AuAg<sub>3</sub>Sr<sub>4</sub> [No. 65] by ML-DFT (r2SCAN) -> spectral width of the hyperbolic regime 0.00 eV
CrMn<sub>3</sub>Se<sub>5</sub>S [No. 47] by ML-DFT (r2SCAN) -> spectral width of the hyperbolic regime 0.00 eV
AuIrY [No. 189] by ML-DFT (r2SCAN) -> spectral width of the hyperbolic regime 0.00 eV
Nd<sub>3</sub>B<sub>2</sub>N<sub>4</sub> [No. 71] by ML-DFT (r2SCAN) -> spectral width of the hyperbolic regime 0.42 eV
AlGaLa<sub>3</sub>Si<sub>2</sub> [No. 44] by ML-DFT (r2SCAN) -> spectral width of the hyperbolic regime 0.00 eV
Ag<sub>5</sub>IrLa<sub>6</sub> [No. 65] by ML-DFT (r2SCAN) -> spectral width of the hyperbolic regime 0.00 eV
Zn<sub>4</sub>Ag<sub>4</sub>Pd<sub>3</sub> [No. 71] by ML-DFT (r2SCAN) -> spectral width of the hyperbolic regime 0.00 eV
TiSbS<sub>2</sub> [No. 15] by ML-DFT (r2SCAN) -> spectral width of the hyperbolic regime 0.00 eV
ScAuFeNi [No. 47] by ML-DFT (r2SCAN) -> spectral width of the hyperbolic regime 0.00 eV
YbY2Ga5Si20Ni [Fmmm] by ML-DFT (r2SCAN) -> spectral width of the hyperbolic regime 0.00 eV
Ra2AuMg4Al3 [Amm2] by ML-DFT (r2SCAN) -> spectral width of the hyperbolic regime 0.00 eV
Ta7Te12 [C2/m] by ML-r2SCAN+rVV10 -> spectral width of the hyperbolic regime 0.00 eV
BiGa<sub>2</sub>In<sub>2</sub>PS<sub>2</sub> [No. 6] by ML-r2SCAN+rVV10 -> spectral width of the hyperbolic regime 0.20 eV
In<sub>2</sub>Ag<sub>3</sub>La [No. 65] by ML-DFT (r2SCAN) -> spectral width of the hyperbolic regime 0.00 eV
CoGa<sub>3</sub>Nb<sub>3</sub>Pu<sub>2</sub>Si<sub>4</sub> [No. 189] by ML-DFT (r2SCAN) -> spectral width of the hyperbolic regime 0.00 eV
Ir<sub>5</sub>Ge<sub>3</sub> [No. 15] by ML-DFT (r2SCAN) -> spectral width of the hyperbolic regime 0.00 eV
Ag<sub>7</sub>F<sub>11</sub>P [No. 42] by ML-DFT (r2SCAN) -> spectral width of the hyperbolic regime 0.47 eV
RhGa<sub>2</sub> [No. 139] by ML-DFT (r2SCAN) -> spectral width of the hyperbolic regime 0.00 eV
Rh<sub>28</sub>Mo<sub>7</sub>Y<sub>8</sub> [No. 51] by ML-DFT (r2SCAN) -> spectral width of the hyperbolic regime 0.00 eV
Ni<sub>9</sub>SiSb<sub>2</sub> [No. 123] by ML-DFT (r2SCAN) -> spectral width of the hyperbolic regime 0.00 eV
Ga<sub>3</sub>Ag<sub>2</sub>Ba<sub>3</sub> [No. 194] by ML-DFT (r2SCAN) -> spectral width of the hyperbolic regime 0.00 eV
Al<sub>2</sub>Cu<sub>4</sub>Ti<sub>3</sub> [No. 63] by ML-DFT (r2SCAN) -> spectral width of the hyperbolic regime 0.00 eV
SiAg<sub>4</sub>Sn<sub>3</sub>Ge<sub>4</sub>P<sub>12</sub> [No. 8] by ML-DFT (r2SCAN) -> spectral width of the hyperbolic regime 0.00 eV
Ca2FeSiAu6 [R3m] by ML-DFT (r2SCAN) -> spectral width of the hyperbolic regime 0.00 eV
ScIr2CoB [P4/mmm] by ML-DFT (r2SCAN) -> spectral width of the hyperbolic regime 0.00 eV
Rh<sub>7</sub>ScCa<sub>2</sub>As<sub>3</sub> [No. 119] by ML-DFT (r2SCAN) -> spectral width of the hyperbolic regime 0.00 eV
In<sub>2</sub>Zn<sub>4</sub>O [No. 141] by ML-DFT (r2SCAN) -> spectral width of the hyperbolic regime 0.01 eV
Mg14Si14NiMo5As14P9 [C2/m] by ML-r2SCAN+rVV10 -> spectral width of the hyperbolic regime 0.04 eV
AuPt<sub>3</sub>Mg<sub>12</sub> [No. 123] by ML-DFT (r2SCAN) -> spectral width of the hyperbolic regime 0.00 eV
IrNiSc [No. 74] by ML-DFT (r2SCAN) -> spectral width of the hyperbolic regime 0.00 eV
CuY<sub>4</sub>Si [No. 65] by ML-DFT (r2SCAN) -> spectral width of the hyperbolic regime 0.00 eV
Nd3Al20Ni3Ru5 [R3m] by ML-DFT (r2SCAN) -> spectral width of the hyperbolic regime 0.00 eV